Surrogate-model predictions

| Crystal | Symmetry | System | Theory | Remark | Result |
|---|---|---|---|---|---|
| gallium monophosphide | - | diffusion of the O$_{\mathrm{P}}$-V$_{\mathrm{P}}$ complex, charge state +2 | estimated r2SCAN | - | migration barrier 2.72 eV |
| alpha-quartz SiO2 | P3221 | O on Si's site next to interstitial Cu | ML-HSE06 | shallow levels aren't counted | (0/-) defect level above the top of the valence band 4.23 eV |
| molybdenite (moly disulfide) | P6$_3$/mmc | C$_{\mathrm{i}}$–Cl$_{\mathrm{S}}$ pair | ML-estimated HSE06 | - | pair binding energy (positive = bound) for (Cl$_{\mathrm{S}}$-C$_{\mathrm{i}}$)[2+] from Cl$_{\mathrm{S}}$[+] + C$_{\mathrm{i}}$[+] -0.15 eV |
| diamond cubic Si | Fd-3m | O on Si's site next to S on Si's site | surrogate HSE06 | - | pair binding energy (positive = bound) for Fermi level at the valence band maximum 1.77 eV |
| bixbyite diindium trioxide | - | Fe$_{\mathrm{i}}$–Ca$_{\mathrm{In}}$ pair | ML-estimated HSE06 | - | pair binding energy (positive = bound) for (Ca$_{\mathrm{In}}$-Fe$_{\mathrm{i}}$)[0] from Ca$_{\mathrm{In}}$[-] + Fe$_{\mathrm{i}}$[+] 0.73 eV |
| hexagonal boron nitride | - | germanium hopping between interstitial positions, charge state +1 | ML-estimated HSE06 | - | migration barrier 0.27 eV |
| anatase (TiO2) | - | K substitutional on Ti neighboring K at an interstitial site | ML-HSE06 | shallow levels aren't counted | (2+/+) defect level above the top of the valence band 1.02 eV |
| tetragonal strontium titanium trioxide | I4/mcm | V$_{\mathrm{O}}$–Si$_{\mathrm{Sr}}$ pair | ML-estimated HSE06 | shallow levels aren't counted | (4+/2+) defect level below the bottom of the conduction band 0.42 eV |